Surrogate-model predictions

[surrogate HSE06] 4H-SiC (P63mc), substitutional lutetium on the carbon sublattice paired with interstitial lithium (remark: shallow levels aren't counted): location of ε(+1/0) above the valence band edge = 1.63 eV
[ML-estimated HSE06] α-Al2O3, single Mg atom replacing Al immediately neighbouring Nb occupying one Al site (remark: shallow levels aren't counted): 0/-1 charge-state transition energy above the VBM = 5.53 eV
[ML-predicted HSE06] hexagonal BN, P-on-B substitution immediately neighbouring the Mn_i defect (remark: shallow levels aren't counted): thermodynamic charge transition level (+2/+1) from the valence band = 1.32 eV
[estimated HSE06] polar orthorhombic HfO2, Sr on Hf's site next to interstitial F (remark: shallow levels aren't counted): thermodynamic charge transition level (0/-1) from the valence band = 0.93 eV
[ML-estimated HSE06] zinc-blende InP, Cr_i defect with an extra Cl atom between lattice sites as its nearest neighbour (remark: shallow levels aren't counted): transition level above valence band (+3/+2) = 0.07 eV
[ML-predicted HSE06] α-quartz SiO2 (P3221), P on Si's site next to interstitial Fe (remark: shallow levels aren't counted): 0/-1 charge-state transition energy above the VBM = 5.8 eV
[ML-estimated HSE06] wurtzite BeO (P63mc), N on O's site next to interstitial H (remark: shallow levels aren't counted): thermodynamic 0/-2 level above the valence band = 7.39 eV
[ML-predicted HSE06] bulk 2H-WSe2, nearest-neighbour configuration of Ti substituting for W and the Nb_W substitutional defect (remark: shallow levels aren't counted): -2/-3 thermodynamic level (from VBM) = 1.17 eV
[ML-estimated HSE06] bulk 2H-MoS2, Si_S substitutional defect as a nearest neighbour of Cl at a site normally held by S (remark: shallow levels aren't counted): transition level for +1/0 relative to the VBM = 0.29 eV
[ML-predicted HSE06] Hf0.5Zr0.5O2 in hafnia's polar orthorhombic form, with Hf and Zr in alternate (001) planes, substitutional phosphorus on the hafnium sublattice next to interstitial zirconium (remark: shallow levels aren't counted): transition level above valence band (+5/+3) = 3.05 eV
[surrogate HSE06] silicon, complex of a Be atom at an interstitial site and a Cu interstitial (remark: shallow levels aren't counted): +1/0 level relative to the VBM = 0.99 eV
[surrogate HSE06] zinc-blende GaAs, nearest-neighbour configuration of substitutional Ta on the Ga site and the Ta-on-Ga substitution (remark: shallow levels aren't counted): +1/0 level relative to the VBM = 0.94 eV
[ML-estimated HSE06] InGaZnO4 (P2/m), Ge_Ga substitution paired with Mg replacing a Ga atom, an ordered alloy (remark: shallow levels aren't counted): ε(+1/0) referenced to the valence band edge = 0.07 eV
[ML-estimated HSE06] rhombohedral LaAlO3, Si_La-Ni_i pair (remark: shallow levels aren't counted): ε(+2/+1) − E_V = 3.1 eV
[ML-estimated HSE06] cubic Y2O3 (Ia-3), As_O-Nb_Y complex (remark: shallow levels aren't counted): thermodynamic +3/+2 level above the valence band = 1.8 eV
[ML-estimated HSE06] Si2N2O (Cmc21), first-neighbour pair formed by the Ca_Si substitutional defect and Al substituting for Si (remark: shallow levels aren't counted): position of the -1/-2 level above the VBM = 2.42 eV
[surrogate HSE06] anatase TiO2, Ga on Ti's site next to Zn on Ti's site (remark: shallow levels aren't counted): (+1/0) level measured from the valence band maximum = 0.75 eV
[estimated HSE06] ceria (CeO2) (Fm-3m), 1NN complex of one Fe atom in an interstitial position with one Fe atom in place of a host Ce atom (remark: shallow levels aren't counted): +1/0 charge-state transition energy above the VBM = 2.15 eV
[ML-HSE06] beta-Si3N4, substitutional Te on the N sublattice next to Zr at a Si site (remark: shallow levels aren't counted): -2/-3 charge-state transition energy above the VBM = 5.64 eV
[ML-estimated HSE06] diamond, one Al atom in place of a host C atom and Cd on the C sublattice side by side (remark: shallow levels aren't counted): transition level above valence band (-1/-2) = 4.84 eV